Approximate values from a learned model for possibly hypothetical materials.

ML-DFT-r2SCAN predicts that ordered Al0.3In0.25Ga0.45N in C222 has an average linear thermal expansivity at T = 300 K of 3.7 ×10⁻⁶ K⁻¹.

ML-DFT-r2SCAN predicts that FeSn2 in Fm-3m has an average linear thermal expansivity at T = 300 K of 15.9 ×10⁻⁶ K⁻¹.

ML-r2SCAN, quasi-harmonic to first order predicts that magnesium metasilicate in C2/c has an αV/3 at 300 K (r2SCAN) of 9.3 ×10⁻⁶ K⁻¹.

ML-r2SCAN, quasi-harmonic to first order predicts that Cr6Ba4O19 in I23 has an αV/3 at 300 K (r2SCAN) of 9.6 ×10⁻⁶ K⁻¹.